Surrogate-model predictions

Formula  Method  Remark  Work of separation [J m-2]
full-Heusler Co2FeAl (110) on an orthorhombic Sb2Se3 (100) substrate  estimated r²SCAN+rVV10  this method failed a lab check: work of separation  2